Compound & Symmetry & System & Theory & Remark & Result \\
\hline
Y$_2$Ta$_{48}$Sn$_{15}$TeS$_2$ & P1 & - & ML-r²SCAN & - & estimated band gap 0.00 eV \\
single-layer phosphorene contacted by As (01$\bar{1}$2) & - & - & ML-r2SCAN+rVV10 with HSE06 band edges & this method failed a lab check & Schottky barrier Φ$_n$ 0.61 eV \\
TiSn$_{15}$S$_{32}$ & R$\bar{3}$m & - & ML-r2SCAN+rVV10 & - & G-modulus 23.6 GPa \\
Mo$_{17}$H$_{11}$BCl$_2$F$_2$Nb$_2$O$_2$ & P$\bar{1}$ & - & ML-r2SCAN+rVV10 & - & estimated band gap 0.00 eV \\
Fm-3m Pb(100) on Fd-3m La2Zr2O7(110) & - & - & ML-r2SCAN+rVV10 with HSE06 band edges & this method failed a lab check & Schottky barrier Φ$_n$ 1.81 eV \\
Ti9Al3GaIr8Ru15 & P4/mmm & - & ML-r²SCAN & - & formation energy per atom -0.78 eV per atom \\
ZnGaAsTe & R3m & - & ML-HSE & - & estimated band gap 1.09 eV \\
a-Si$_{0.71}$Sc$_{0.19}$Ti$_{0.1}$O$_{1.905}$ & - & - & ML-r²SCAN & a learned potential made the glass & estimated E$_{gap}$ (incl. tail states) 3.50 eV \\
PtCoO$_2$ (0001) contact on trigonal Si$_3$N$_4$ (10$\bar{1}$0) & - & - & ML-r2SCAN+rVV10 with HSE06 band edges & this method failed a lab check & Schottky barrier Φ$_n$ 4.36 eV \\
TmY2O3BrCl2 & P-3m1 & temperature: 300 & ML-r2SCAN+D4 & - & average LTC at 300 K excluding isotope scattering, from r2SCAN Boltzmann transport calculations 10.9 W m-1 K-1 \\
SrGe contact on ZnO (0001) & - & - & ML-r2SCAN with HSE06 band edges & this method failed a lab check & Schottky barrier Φ$_n$ -0.80 eV \\
single-layer WSSe (S side down) contacted by NbSe$_2$ & - & - & ML-r2SCAN+rVV10 with HSE06 band edges & this method failed a lab check & Schottky barrier Φ$_n$ 1.48 eV \\
a-Lu$_{0.49}$Sb$_{0.16}$Se$_{0.35}$ & - & - & ML-r2SCAN+rVV10 & a learned potential made the glass & tensile modulus 60 GPa \\
amorphous Sb29Ge15Te42Se14 & - & - & ML-r2SCAN+D3 & a learned potential made the glass & formation energy per atom (ΔE$_f$) -0.02 eV per atom \\
La2YTe4 & I-42d & (101) surface & ML-r2SCAN+rVV10 & - & E$_{surf}$ 0.66 J m-2 \\
CaMgPd$_2$ & P4/mmm & - & ML-r²SCAN & - & electrical resistivity at 300 K 6.2 μΩ·cm \\
AgGaGeSiP$_4$ & I$\bar{4}$ & - & ML-r2SCAN and r2SCAN+rVV10 & - & electronic dielectric constant 11.4 \\
amorphous Y17As15Se20Te48 & - & - & ML-r2SCAN+rVV10 & a learned potential made the glass & formation energy per atom (E$_{form}$) -0.40 eV per atom \\
Ta(In) alloy at 650 K & - & - & ML-r²SCAN & - & free energy of grain boundary segregation -0.35 eV \\
AgGa$_2$AsSe$_2$ & I$\bar{4}$m2 & Cu$_{Ga}$ & ML-HSE & further charges may be stable & (0/-) CTL above the VBM 0.17 eV \\
ordered MgGe$_{0.5}$Si$_{0.5}$P$_2$ & Pc & (010) slab & ML-r2SCAN+rVV10 & - & IP 5.55 eV \\
Mn3Ag & Pm-3n & - & ML-r²SCAN & - & mean linear CTE at 300 K 16.5 ×10⁻⁶ K⁻¹ \\
a-Mg$_{0.53}$Al$_{0.32}$Ta$_{0.15}$O$_{1.385}$ & - & - & ML-HSE & a learned potential made the glass & estimated E$_{gap}$ (incl. tail states) 5.02 eV \\
bilayer CrOCl & - & - & ML-r2SCAN+rVV10 & this method failed a lab check & interlayer separation energy 0.238 J m-2 \\
Sr5YAu6 & Immm & - & ML-r²SCAN & - & formation energy per atom -0.77 eV per atom \\
F-43m ZnS(110) on P63/m Si3N4(10-10) & - & - & ML-r2SCAN+rVV10 with HSE06 band edges & - & valence band discontinuity ΔE$_v$ (positive if higher in ZnS) 0.37 eV \\
KLi$_2$PS$_4$ & I$\bar{4}$2m & - & ML-HSE & - & estimated band gap 3.56 eV \\
Zn$_{0.25}$Cd$_{0.75}$Se/Zn$_{0.125}$Mg$_{0.875}$Se interface, (001) orientation, at the in-plane lattice constant of InP & - & - & ML-HSE06+SOC & this method failed a lab check & valence band discontinuity ΔE$_v$ (positive if higher in Zn$_{0.25}$Cd$_{0.75}$Se) 0.78 eV \\
Ta$_2$N & P$\bar{3}$1m & (11$\bar{2}$2) slab & ML-r²SCAN & - & vacuum work function 3.77 eV \\
CsNaAg2Te2 & C2/m & (001) surface & ML-r2SCAN+rVV10 & - & IP 2.50 eV \\
Ba2Pt3O8 & C2/m & - & ML-r2SCAN, quasi-harmonic to first order & - & mean linear thermal expansion coefficient at 300 K from r2SCAN 5.0 ×10⁻⁶ K⁻¹ \\
Ca3Mg2ZnSi3 & R3 & (0001) surface, from the bulk band edges & ML-HSE & - & IP 2.49 eV \\